# Estimates from a network trained on simulations for real and hypothetical materials

amorphous As14Ge12Ga11Te63
functional: an ML model of a learned potential
dens.: 5.3 g/cm^3

melt-quenched amorphous Mg17Se83
functional: an ML model of a learned potential
dens.: 3.9 g/cm^3

amorphous Ga6As9Te71S14
functional: an ML model of a learned potential
dens.: 5.3 g/cm^3

melt-quenched amorphous Ga6Ge11Se52Te31
functional: an ML model of a learned potential
dens.: 4.7 g/cm^3

amorphous Ga74Al26 oxynitride with 29% N
functional: an ML model of a learned potential
dens.: 4.1 g/cm^3

melt-quenched amorphous LaSiScOxNy (La:Si:Sc = 60:33:7, O:N = 78:22)
functional: an ML model of a learned potential
dens.: 5.2 g/cm^3

melt-quenched amorphous Si0.57La0.32Ti0.06Sr0.05O1.79
functional: an ML model of a learned potential
dens.: 3.9 g/cm^3

amorphous Ta54Si46 oxide
functional: an ML model of a learned potential
dens.: 4.7 g/cm^3